Estimates for ideal, clean interfaces

| formula | functional | W_sep [J/m²] |
|---|---|---|
| NaF(100) [Fm-3m] deposited on SrTe(100) [Fm-3m] | ML-predicted r2SCAN+rVV10 | 0.42 |
| SnSe(100) [Pnma] deposited on Ag2O(110) [Pn-3m] | ML-predicted r2SCAN+rVV10 | 1.22 |
| I4/mcm Mo5Ge3(101) on Fm-3m Al(111) | ML-predicted r2SCAN+rVV10 | 3.01 |
| Ag2F(10-10) [P-3m1] deposited on Co2AlSi2(01-11) [P-3m1] | ML-predicted r2SCAN+rVV10 | 2.26 |